Estimated by a model fitted to DFT

4H-SiC in P63mc, S replacing a C atom paired with Se in place of one Si atom by ML-HSE06 (remark: shallow levels aren't counted) -> transition level above valence band (+4/+2) 0.37 eV
β-Ga2O3, Li on Ga's site next to Y on Ga's site by surrogate HSE06 (remark: shallow levels aren't counted) -> ε(0/-1) above the valence band maximum 1.58 eV
beta-Si3N4, 1NN complex of Ti on the Si sublattice with S on the N sublattice by estimated HSE06 (remark: shallow levels aren't counted) -> transition level for -1/-2 relative to the VBM 5.47 eV
HfZrO4 in Pc, single Hf vacancy adjacent to a single B atom replacing Zr, an ordered alloy by surrogate HSE06 (remark: shallow levels aren't counted) -> thermodynamic 0/-1 level above the valence band 1.29 eV
rock-salt MgO, Se_O-Ti_Mg complex by surrogate HSE06 (remark: shallow levels aren't counted) -> energy of the +4/+2 transition above the valence band top 0.05 eV
HfO2 in Pca21, complex of the Lu_Hf substitutional defect and As on the Hf sublattice at nearest-neighbour separation by ML-predicted HSE06 (remark: shallow levels aren't counted) -> transition level for +1/0 relative to the VBM 0.55 eV
wurtzite AlN, V_Al vacancy paired with a Mn_i interstitial by ML-HSE06 (remark: shallow levels aren't counted) -> transition level above valence band (+1/0) 1.91 eV
h-BN, nearest-neighbour configuration of F occupying one N site and the Y_B substitutional defect by ML-HSE06 (remark: shallow levels aren't counted) -> ε(-1/-2) − E_V 5.03 eV
α-Al2O3 in R-3c, Ga_Al-N_O pair by ML-estimated HSE06 (remark: shallow levels aren't counted) -> thermodynamic charge transition level (+1/0) from the valence band 1.34 eV
quartz-type GeO2, substitutional Al on the Ge site and a single P atom replacing O on neighbouring sites by ML-estimated HSE06 (remark: shallow levels aren't counted) -> transition level above valence band (-1/-2) 4.58 eV
wurtzite gallium mononitride in P6_3mc, hexagonal, vanadium interstitial complexed with Ga-site C by estimated DFT-HSE06 (remark: shallow levels aren't counted) -> (+4/+3) defect level above the top of the valence band 0.94 eV
monoclinic ZrO2 in P21/c, complex of Al at a Zr site and W on the Zr site by ML-predicted HSE06 (remark: shallow levels aren't counted) -> transition level above valence band (-1/-2) 4.97 eV